compound & symmetry & system & theory & result \\
\hline
Na8Be3SnSb4P2 & Cc & - & ML-r²SCAN+rVV10 & valence-band separation Ev1 − Ev2 0.019 eV \\
La2Mg2GeO7 & Pmna, No. 53 & at 300 K & ML-r2SCAN meta-GGA & 90% quantile of the κL-weighted phonon frequency distribution 199 cm⁻¹ \\
La4Sc24Ti3Sb2N19 & P63/mmc, No. 194 & - & ML-r²SCAN+rVV10 & interband contribution to ε2 at 1.25 eV 19.6 \\
NbFeBiSb4 & Pnma, No. 62 & - & ML-r2SCAN meta-GGA & ρλ along the most favorable axis 32.8 ×10⁻¹⁶ Ω m² \\
ZrSn2Se4 & Pbam, No. 55 & at 300 K & ML-r²SCAN+rVV10 & phonon thermal diffusivity Dph 0.94 mm²/s \\
CaRhGa & Pnma, No. 62 & - & ML-r2SCAN meta-GGA & smallest principal Drude plasma energy ħω_p 3.43 eV \\
Cs3Sr2F7 & I4/mmm & - & ML-r2SCAN meta-GGA & predicted volumetric deformation potential of the energy gap -3.87 eV \\
Sc12GaB9P2 & Immm, No. 71 & - & ML-r2SCAN meta-GGA & single-crystal elastic constant C66 109.5 GPa \\